However they are worded, all statements below give machine-learned estimates of the named method's results, not calculations or measurements. Some random noise has been added.

Method: ML-estimated r2SCAN; property: best-site segregation energy; structure: the Al-on-Si substitution in the interfacial region of YIr/Si(001) (remark: an idealized interface); value: about -1.3 eV.
We consider Bi occupying one Si site at the interface between amorphous Ga0.9Al0.1O1.5 and Si(001) (remark: an idealized interface; a learned potential made the glass), for which the ML-estimated r2SCAN interfacial dopant segregation energy is -1.0 eV.
According to ML-estimated r2SCAN, the best-site segregation energy for a single B interstitial at the plane of contact between Er5Si3 and Si(001) (remark: an idealized interface) equals -3.8 eV.
Method: ML-estimated r2SCAN; property: interfacial dopant segregation energy; structure: the Pd/Si(111) interface with interstitial N (remark: an idealized interface); value: -0.96 eV.
System: C occupying one Si site at the boundary between Si(001) and a film of Hf2Pd (remark: an idealized interface); functional: ML-estimated r2SCAN; interfacial segregation energy (energy at the preferred interface site, taking the semiconductor interior as zero): -1.6 eV.
ML-estimated r2SCAN best-site segregation energy for the Sc interstitial at the interface of Fe3Si on SiGe(110) (remark: an idealized interface): about -3.1 eV.
ML-estimated r2SCAN energy of segregation (dopant at the optimal interface site minus dopant in the semiconductor) for C at a site normally held by Si where Ta3Au meets Si(110) (remark: an idealized interface): about -1.5 eV.
